Approximate values from a learned model for known or invented materials (not simulated directly):

With ML-r2SCAN+rVV10, we obtain for the (001) face of GeAsTe (space group P2₁, No. 4) a surface energy per unit area of 0.17 J m⁻². With ML-r2SCAN with HSE06 band edges, we obtain for FeAs on Si(110), with segregated Se (remark: this method failed a lab check) an n-type Schottky barrier height of 0.30 eV. Calculations on the (213) face of K₈Ti₂Sb₄TeS (space group I4̄2m, No. 121) (from the bulk band edges) with ML-r2SCAN+rVV10 yield a valence band maximum below the vacuum level of 2.83 eV. Calculations on AgInTe₂(001) (I4̄2d) on a KLaTe₂(101̄4) (R3̄m) substrate with ML-r2SCAN+rVV10 (remark: this method failed a lab check) yield a work of separation per unit area of 0.38 J m⁻². With ML-r2SCAN, we obtain for Zr₃NbN₃ (space group Cmcm, No. 63) a plasma frequency of 3.68 eV. With ML-r2SCAN, we obtain for a RhAs/CdZnTe₂(001) Schottky junction an interfacial energy σ of 0.81 J m⁻². Calculations on Lu₂TeS₂ (space group Pnma, No. 62) (temperature: 300) with ML-r2SCAN yield a mean κ_lat at 300 K with no phonon–isotope scattering (r2SCAN phonon BTE) of 2.08 W/m·K. With ML-r2SCAN, we obtain for BaPdCr₂O₈ (space group P3̄, No. 147) an electron band mass of 5.2 m₀.